Approximate values from a learned model for known or invented materials (not simulated directly).

ML-r2SCAN with hybrid band edges predicts that 4H-SiC covered by amorphous Ti0.8Dy0.2O1.9 (remark: a learned potential made the glass; this method failed a lab check; 4f levels left out) has a conduction band offset (Ti0.8Dy0.2O1.9 relative to 4H-SiC) of -0.40 eV. ML-r²SCAN predicts that the (001) surface of MnGa2S4 (Pm) (from the bulk band edges) has an ionization energy of 5.82 eV.